Predictions of a model fitted to DFT for real and hypothetical materials:

When orthorhombic Bi2Mo2Ni2O7 [C2221] is calculated with ML-r²SCAN+U, the electron effective mass m* is 0.71 m0.
When Ag2PdCl6 [P-31m] is calculated with ML-r²SCAN+rVV10, the electron effective mass m* is 2.29 m0.
When rhombohedral As4CuFr4Mg [R-3m] is calculated with ML-r²SCAN+rVV10, the electron effective mass m* is 0.73 m0.
When tetragonal sodium holmium fluoride (NaHoF4) [I41/a] is calculated with ML-DFT (r2SCAN), the electron effective mass m* is 0.58 m0.
We ran ML-r²SCAN+rVV10 on triclinic Cl3Rb2S2Sb [P-1] and found that its electron effective mass m* is 1.25 m0.
When tetragonal Co3PaRb12Se13 [I4/mcm] is calculated with ML-r²SCAN+rVV10, the electron effective mass m* is 14.3 m0.
When rhombohedral ScTe6Y3 [R3m] is calculated with ML-r²SCAN+rVV10, the electron effective mass m* is 0.72 m0.
We ran ML-DFT (r2SCAN) on orthorhombic Ca11GaP9 [Iba2] and found that its electron effective mass m* is 1.92 m0.
When triclinic Al3Ba2ClO6 [P-1] is calculated with ML-DFT (r2SCAN), the electron effective mass m* is 0.44 m0.
We ran ML-r²SCAN+U on NiIrO4 [P2/c] and found that its electron effective mass m* is 2.08 m0.
We ran ML-r²SCAN+U on monoclinic H3KOPd [Pm] and found that its electron effective mass m* is 0.51 m0.
We ran ML-r²SCAN+rVV10 on Rb4SiGeSe3S3 [P1] and found that its electron effective mass m* is 1.46 m0.
We ran ML-r²SCAN+rVV10 on monoclinic BiO6ScSr2 [P21/c] and found that its electron effective mass m* is 0.70 m0.
We ran ML-r²SCAN+U on orthorhombic dicalcium cuprate (Ca2CuO3) [Immm] and found that its electron effective mass m* is 1.47 m0.
We ran ML-r²SCAN+rVV10 on monoclinic Br2F2Re [C2/c] and found that its electron effective mass m* is 7.2 m0.
When trigonal Cl14Cu3HgNd3PtTe2 [P3121] is calculated with ML-r²SCAN+rVV10, without spin-orbit coupling, over all directions, the electron effective mass m* is 1.66 m0.
We ran ML-DFT (r2SCAN) on Ba5Sb2O2 [C2/m] and found that its electron effective mass m* is 0.93 m0.
We ran ML-r²SCAN+rVV10 on triclinic C18H22N2O10 [P-1] and found that its electron effective mass m* is 6.4 m0.
We ran ML-DFT (r2SCAN) on tetragonal AlBeO4V [P4122] and found that its electron effective mass m* is 10.8 m0.
We ran ML-r²SCAN+U on Ba3Ti4MnV2O15F [Pnnm] and found that its electron effective mass m* is 4.9 m0.
We ran ML-r²SCAN+rVV10 on orthorhombic Hf3Li4S8 [Pccn] and found that its electron effective mass m* is 0.81 m0.
We ran ML-DFT (r2SCAN) on TmCrPb2ClO8 [Pmm2] and found that its electron effective mass m* is 1.70 m0.
When triclinic C6H16Br4N2O4W [P-1] is calculated with ML-r²SCAN+rVV10, the electron effective mass m* is 10.5 m0.
We ran ML-r²SCAN+rVV10 on orthorhombic H4I2MgS2 [Cmm2] and found that its electron effective mass m* is 0.55 m0.